Estimated by a model fitted to DFT

estimated DFT (r2SCAN) run on cuprite cuprous oxide, Cd_{i} diffusion, q=+2 finished: migration barrier = 0.48 eV
ML-DFT (r2SCAN) run on Ga2O3 in C2/m, Sb migration by the vacancy mechanism, β-phase, on Ga's site, paired with a vacancy of Ga, charge -3 finished: migration barrier = 2.59 eV